Rough figures, taken from calculations and perturbed at random

{"compound": "zircon-type HfSiO4", "system": "Ni hopping between interstitial positions, q = 0", "method": "approximate DFT-r2SCAN", "migration barrier (along [0 0 1]) [eV]": 0.16}
{"compound": "3C-SiC", "system": "B hopping between interstitial positions, q = +1", "method": "approximate DFT-r2SCAN", "remark": "The lowest form's or the saddle's largest moves, in the smaller cell and then in HSE06, add up to over 0.8 Å, so HSE06's value is less sure", "migration barrier (in all three dimensions) [eV]": 1.17}
{"compound": "fluorite-type CaF2", "system": "Br hopping between interstitial positions, q = -1", "method": "approximate DFT-HSE06", "migration barrier (within the (1 1 1) plane) [eV]": 0.44}